Machine-learning estimates, not calculations

monoclinic ZrO2, complex of sulfur replacing an oxygen atom and a carbon interstitial
functional: estimated HSE06
remark: shallow levels aren't counted
transition level above valence band (0/-2): 3.7 eV